Rough figures, taken from calculations and perturbed at random

At the approximate hybrid DFT (HSE06) level, a defect pair of substitutional C and a C interstitial defect (C_Si–C_i) in c-Si shows a pairing energy (energy released on pairing) for neutral defects of 1.53 eV.

According to approximate hybrid DFT (HSE06), a defect pair of Ga substituting for Zr and Si substituting for Zr (Ga_Zr–Si_Zr) in m-ZrO2 (remark: the host may rearrange around Ga_Zr–Si_Zr(+1)) has a pairing energy (energy released on pairing) for Ga_Zr⁰ + Si_Zr⁺¹ ⇌ (Ga_Zr-Si_Zr)⁺¹ of 1.04 eV.

According to approximate hybrid DFT (HSE06), a defect pair of Ba substituting for Hf and Mg substituting for Hf (Ba_Hf–Mg_Hf) in monoclinic HfO2 (space group No. 14) (remark: the host may rearrange around Ba_Hf–Mg_Hf(0); the host may rearrange around Ba_Hf(0)) has a pairing energy (energy released on pairing) for Ba_Hf⁰ + Mg_Hf⁰ ⇌ (Ba_Hf-Mg_Hf)⁰ of 1.22 eV.

According to approximate hybrid DFT (HSE06), a defect pair of Ga substituting for Ge and an O vacancy (Ga_Ge–V_O) in argutite (GeO2) has a pairing energy (energy released on pairing) for neutral defects of 3.28 eV.

At the approximate hybrid DFT (HSE06) level, a defect pair of Si substituting for Ga and a Zn vacancy (Si_Ga–V_Zn) in monoclinic InGaZnO4 (space group No. 10) (atomically ordered alloy) (remark: the host may rearrange around v_Zn(0)) shows a pairing energy (energy released on pairing) for neutral defects of 1.89 eV.

At the approximate hybrid DFT (HSE06) level, a defect pair of Hf substituting for La and Hf substituting for La (Hf_La–Hf_La) in hexagonal La2O3 (space group No. 164) shows a pairing energy (energy released on pairing) for Hf_La⁺¹ + Hf_La⁺¹ ⇌ (Hf_La-Hf_La)⁺² of 0.63 eV.

At the approximate hybrid DFT (HSE06) level, a defect pair of Mg substituting for Si and Mg substituting for Si (Mg_Si–Mg_Si) in 4H-SiC (remark: Mg_Si–Mg_Si(-4) may not be converged; Mg_Si–Mg_Si can rearrange into a lower defect) shows a pairing energy (energy released on pairing) for Mg_Si⁻² + Mg_Si⁻² ⇌ (Mg_Si-Mg_Si)⁻⁴ of -1.71 eV.

At the approximate hybrid DFT (HSE06) level, a defect pair of Al substituting for Si and Ga substituting for Si (Al_Si–Ga_Si) in alpha-quartz SiO2 (space group No. 154) shows a pairing energy (energy released on pairing) for Fermi energy at mid-gap of -1.35 eV.